compound & space group & functional & E-modulus [GPa] \\
\hline
Mn3Te4 & P-3m1 & ML-DFT-r2SCAN & 43.4 \\